# Predictions of a model fitted to DFT for real and hypothetical materials (not calculations)

[ML-r2SCAN meta-GGA] Ho₃Sc₂TaCo₁₂N₉ (space group P-4m2): bulk modulus B = 202 GPa
[ML-r2SCAN with HSE06 band edges] Zn10Sn9TeAs7P11 (space group C2221), Sn vacancy, in the growth that favours it most (remark: further charges may be stable): defect formation energy E^f for a mid-gap Fermi level = 1.82 eV